Estimates for ideal, clean interfaces

Crystal  Method  Remark  Interfacial work of separation [J m-2]
zircon-type ZrSiO4(100) with a cubic TiPtGe(110) overlayer  ML-estimated r²SCAN+rVV10  -  1.88
hexagonal AlN(11-20) with a hexagonal Re(10-11) overlayer  ML-estimated r²SCAN+rVV10  this method failed a lab check: work of separation  2.85